Machine-learning estimates, not calculations

alpha-quartz SiO2, defect pair of an O vacancy and a Nb substitutional on Si | estimated HSE06 hybrid DFT | E_bind for neutral pair from neutral constituents (positive if bound) 1.08 eV
cassiterite (SnO2), defect pair of Be at an interstitial site and a Sn vacancy | surrogate HSE06 hybrid DFT | E_bind for (V_Sn–Be_i)′ formed from V_Sn′′′ + Be_i^•• (positive if bound) 5.04 eV
rutile GeO2, defect pair of Be at an interstitial site and a Sb substitutional on Ge | surrogate HSE06 hybrid DFT | E_bind for (Sb_Ge–Be_i)^• formed from Sb_Ge^• + Be_i^•• + 2 e⁻ (positive if bound) 0.02 eV
sphalerite ZnTe, defect pair of Cl at an interstitial site and a Si substitutional on Te | estimated HSE06 hybrid DFT | E_bind for (Si_Te–Cl_i)′′′ formed from Si_Te′′ + Cl_i′ (positive if bound) -0.41 eV
cubic CdTe, defect pair of a Te antisite on the Cd site and a Mo substitutional on Cd | ML-estimated HSE06 hybrid DFT | E_bind for E_F at midgap (positive if bound) 0.18 eV
monoclinic ZrO2, defect pair of a C substitutional on O and an As substitutional on Zr | surrogate HSE06 hybrid DFT | E_bind for neutral pair from neutral constituents (positive if bound) 2.82 eV
zincblende Si0.5Ge0.5, defect pair of O at an interstitial site and an Al substitutional on Ge, ordered arrangement of the alloy atoms | surrogate HSE06 hybrid DFT | E_bind for neutral pair from neutral constituents (positive if bound) 0.54 eV
diamond cubic Si in Fd-3m, defect pair of a substitutional P atom and a substitutional I atom | ML-predicted HSE06 hybrid DFT | E_bind for E_F at the VBM (positive if bound) -0.64 eV
romarchite (SnO), defect pair of a Mg substitutional on Sn and a K substitutional on Sn | ML-HSE06 hybrid DFT | E_bind for (K_Sn–Mg_Sn)′ formed from K_Sn′ + Mg_Sn^× (positive if bound) 0.26 eV
rhombohedral LaAlO3, defect pair of a Zn substitutional on Al and a Sc substitutional on La | ML-predicted HSE06 hybrid DFT | E_bind for E_F at midgap (positive if bound) 0.13 eV
4H-SiC, defect pair of H at an interstitial site and an In substitutional on C | surrogate HSE06 hybrid DFT | E_bind for (In_C–H_i)^× formed from In_C′ + H_i^• (positive if bound) 1.64 eV
monoclinic HfO2, defect pair of a Te substitutional on O and a F substitutional on O | ML-estimated HSE06 hybrid DFT | E_bind for (F_O–Te_O)^••••• formed from F_O^• + Te_O^•••• (positive if bound) -0.42 eV
GaSb-I, defect pair of Cu at an interstitial site and an Y substitutional on Ga | ML-predicted HSE06 hybrid DFT | E_bind for E_F at the VBM (positive if bound) 0.14 eV
zincblende GaAs, defect pair of H at an interstitial site and a Nb substitutional on Ga | ML-estimated HSE06 hybrid DFT | E_bind for (Nb_Ga–H_i)^• formed from Nb_Ga^× + H_i^• (positive if bound) 0.8 eV
CuAu-I ordered In0.5Ga0.5As in P-4m2, defect pair of a Ti substitutional on Ga and a Cu substitutional on In, ordered arrangement of the alloy atoms | estimated HSE06 hybrid DFT | E_bind for (Cu_In–Ti_Ga)′ formed from Cu_In′′ + Ti_Ga^• (positive if bound) 0.56 eV
beta-Si3N4 in P6_3/m, defect pair of a Ti substitutional on Si and a Ti substitutional on Si | estimated HSE06 hybrid DFT | E_bind for E_F at the VBM (positive if bound) 0.09 eV
monoclinic Ga2O3, defect pair of a Mo substitutional on Ga and a Ca substitutional on Ga | ML-predicted HSE06 hybrid DFT | E_bind for (Ca_Ga–Mo_Ga)^•• formed from Ca_Ga′ + Mo_Ga^••• (positive if bound) 1.31 eV
sinoite (Si2N2O), defect pair of Mn at an interstitial site and a Sn substitutional on Si | ML-predicted HSE06 hybrid DFT | E_bind for (Sn_Si–Mn_i)^× formed from Sn_Si^× + Mn_i^× (positive if bound) 0.94 eV
w-AlN, defect pair of vanadium at an interstitial site and a Br substitutional on N | ML-estimated HSE06 hybrid DFT | E_bind for (Br_N–vanadium_i)^••• formed from Br_N^•• + vanadium_i^• (positive if bound) -0.88 eV
2H-MoS2, defect pair of N at an interstitial site and an O substitutional on S | surrogate HSE06 hybrid DFT | E_bind for (O_S–N_i)^• formed from O_S^× + N_i^• (positive if bound) 0.61 eV
wurtzite GaN in P63mc, In on Ga's site next to P on Ga's site | ML-HSE06 hybrid DFT | E_bind for E_F at midgap (positive if bound) 0.11 eV
wurtzite ZnO in P6_3mc, defect pair of Li at an interstitial site and a Ti substitutional on Zn | surrogate HSE06 hybrid DFT | E_bind for (Ti_Zn–Li_i)^•• formed from Ti_Zn^• + Li_i^• (positive if bound) -0.56 eV
α-Al2O3 in R-3c, defect pair of C at an interstitial site and a Be substitutional on Al | ML-predicted HSE06 hybrid DFT | E_bind for (Be_Al–C_i)′′′ formed from Be_Al′ + C_i′′ (positive if bound) -0.38 eV
zinc-blende InP in F-43m, S on P's site next to Sr on In's site | ML-predicted HSE06 hybrid DFT | E_bind for E_F at the VBM (positive if bound) 0.52 eV